ML estimates for known or invented materials (not first-principles results):

| formula | symmetry | functional | energy of formation [eV/atom] |
|---|---|---|---|
| GdCo5O10 | No. 1 | ML-r²SCAN+U | -1.44 |
| GaP3 | No. 148 | ML-r²SCAN+rVV10 | -0.10 |